Neither calculated nor measured, every value below is a machine-learned model's estimate of what the named method would find. Some random noise has been added.

Turning to diamond-cubic Ge (Fd-3m) containing interstitial Ru attached to the vacancy-dopant cluster Al3V (remark: all defects neutral), the surrogate HSE06 interstitial-to-cluster binding energy amounts to about 2.94 eV.
Going by surrogate r2SCAN, the segregation energy for Be on the Si sublattice at the buried interface of Ir (fcc)-covered Si(111) (remark: an idealized interface) should be -1.2 eV.
Evaluating the pair binding energy (neutral pair from neutral constituents, > 0 is attractive) for Al on Ge's site next to Sb on Ge's site in diamond-cubic Ge (Fd-3m) with surrogate HSE06 gives 1.3 eV.
In the case of an interface holding 9.8 atoms/nm² of C between Sb(0001) and Hf-terminated aluminium diboride-structured HfB2(0001) (remark: this method has passed no lab check, and failed one on pairs that react), the relaxed separation energy per unit area from surrogate r2SCAN+rVV10 is 1.17 J m-2.
The surrogate HSE06 binding energy (drop in energy from two distant neutral defects to one neutral pair) for the 1NN complex of substitutional Co on the W site with Ti on the W sublattice in ML WS2 is 1.3 eV.
